Machine-learning estimates, not calculations

At the ML-estimated r2SCAN+rVV10 level, the hexagonal Tc(10-10)/cubic MgO(100) interface (remark: this method failed a lab check: work of separation) shows a work of separation of 1.09 J/m².

At the ML-estimated r2SCAN+rVV10 level, Pm-3m LaMg(110) on P6/mmm YGa2(10-11) shows a work of separation of 1.96 J/m².

According to ML-estimated r2SCAN+rVV10, the cubic LuRh2(100)/hexagonal Ho(10-10) interface has a work of separation of 3.91 J/m².

According to ML-estimated r2SCAN+rVV10, the cubic LaRu2(100)/cubic NaH(100) interface (remark: this method failed a lab check: work of separation) has a work of separation of 1.12 J/m².

At the ML-estimated r2SCAN+rVV10 level, P4/nmm InBi(001) on Fm-3m ScSe(100) shows a work of separation of 0.52 J/m².

At the ML-estimated r2SCAN+rVV10 level, the cubic ScB12(110)/cubic YZn(100) interface shows a work of separation of 4.09 J/m².

According to ML-estimated r2SCAN+rVV10, the cubic CuS2(100)/cubic LuMg(100) interface has a work of separation of 5.57 J/m².

At the ML-estimated r2SCAN+rVV10 level, the rhombohedral Ti5Al2C3(0001)/tetragonal WSi2(110) interface shows a work of separation of 4.83 J/m².

According to ML-estimated r2SCAN+rVV10, Pm-3m PrB6(111) on P-3m1 SnS2(0001) (remark: this method failed a lab check: work of separation) has a work of separation of 0.52 J/m².

According to ML-estimated r2SCAN+rVV10, Fm-3m HgF2(111) on P-3m1 Mg3Sb2(10-11) has a work of separation of 2.28 J/m².

According to ML-estimated r2SCAN+rVV10, the cubic YAg(110)/cubic SrF2(111) interface (remark: this method failed a lab check: work of separation) has a work of separation of 0.88 J/m².

At the ML-estimated r2SCAN+rVV10 level, Fm-3m TbTe(100) on P63/mmc AuSn(10-11) shows a work of separation of 1.36 J/m².

At the ML-estimated r2SCAN+rVV10 level, the rhombohedral Y6WO12(10-11)/tetragonal CuAlS2(110) interface shows a work of separation of 1.52 J/m².

At the ML-estimated r2SCAN+rVV10 level, the hexagonal AlB2(0001)/orthorhombic BaPd(111) interface shows a work of separation of 2.21 J/m².

At the ML-estimated r2SCAN+rVV10 level, P-3m1 SrMg2Bi2(0001) on P63/m Ca5P3O12F(0001) shows a work of separation of 0.98 J/m².

At the ML-estimated r2SCAN+rVV10 level, the tetragonal Nb5Se4(100)/tetragonal Nb5Si3(100) interface shows a work of separation of 1.98 J/m².